Machine-learning estimates for known or invented materials (not calculations).

We ran ML-r²SCAN on Si0.81Al0.19O1.36N0.36 glass (remark: a learned potential made the glass) and found that its static dielectric constant ε0 is 5.34.
When Ga24Ge11Sb8Se57 glass (at.%) is calculated with ML-r²SCAN (remark: a learned potential made the glass), the static dielectric constant ε0 is 14.1.
We ran ML-r²SCAN on Nb37Te38Se25 glass (at.%) (remark: a learned potential made the glass) and found that its static dielectric constant ε0 is 19.1.
We ran ML-r²SCAN on Hf46Ga12Se42 glass (at.%) (remark: a learned potential made the glass) and found that its static dielectric constant ε0 is 18.2.